Machine-learning estimates, not calculations

With surrogate HSE06, we obtain for Bi_{Si}–Sb_{C} in 4H-CSi a binding energy (positive if they attract) (between neutral defects) of 1.45 eV.

Calculations on Ga_{S}–H_{i} in tungstenite (S2W) in #194 with estimated HSE06 (remark: shallow levels aren't counted) yield a transition level above valence band (0/-1) of 0.96 eV.

Calculations on Cl_{i}–H_{i} in diamond cubic Si in #227 with ML-estimated HSE06 yield a binding energy (positive if they attract) (Fermi level at the valence band's top) of 0.13 eV.

With estimated HSE06, we obtain for Ag on Al's site next to N on O's site in alpha-Al2O3 in R-3c (remark: shallow levels aren't counted) a transition level above valence band (+3/+2) of 0.74 eV.

With ML-predicted HSE06, we obtain for As_{O}–Ti_{Zr} in HfO4Zr in #7 (compositionally ordered alloy) (remark: shallow levels aren't counted) a transition level above valence band (-2/-3) of 5.33 eV.

Calculations on Ca_{Al}–N_{i} in 2H-AlN with ML-estimated HSE06 yield a binding energy (positive if they attract) (between neutral defects) of 2.25 eV.

Calculations on Pd_{i} migration in zincblende AsB in #216 (net charge 0) with surrogate HSE06 yield a migration barrier of 0.99 eV.

Calculations on N_{i} migration in wurtzite BeO in #186 (triply positive) with surrogate HSE06 yield a migration barrier of 2.32 eV.

With ML-HSE06, we obtain for Cl_{O}–I_{O} in α-OSn a binding energy (positive if they attract) (between neutral defects) of -0.09 eV.

Calculations on Nb migration by the vacancy mechanism in AlAs in F-43m (zinc-blende, on Al's site, paired with a vacancy of Al, charge -4) with surrogate r2SCAN yield a migration barrier of 2.25 eV.

With ML-r2SCAN, we obtain for Cr_{i} migration in monoclinic O2Zr in #14 (net charge 0) a migration barrier of 2.37 eV.

With ML-predicted HSE06, we obtain for Zn_{C}–C_{i} in diamond (C) a binding energy (positive if they attract) (Zn_C(-1) + C_i(0) → Zn_C–C_i(-1)) of 3.36 eV.

With estimated HSE06, we obtain for Lu_{Zn}–Sn_{Zn} in wurtzite OZn a binding energy (positive if they attract) (Lu_Zn(+1) + Sn_Zn(+2) → Lu_Zn–Sn_Zn(+3)) of -0.86 eV.

With ML-r2SCAN, we obtain for Ru_{i} migration in polar orthorhombic HfO2 in #29 (doubly positive) a migration barrier of 3.28 eV.

With ML-estimated HSE06, we obtain for Al_{Si}–Zr_{Si} in beta-N4Si3 a binding energy (positive if they attract) (between neutral defects) of 0.07 eV.

Calculations on Na_{Si}–H_{i} in sinoite (N2OSi2) with ML-estimated HSE06 yield a binding energy (positive if they attract) (between neutral defects) of 5.53 eV.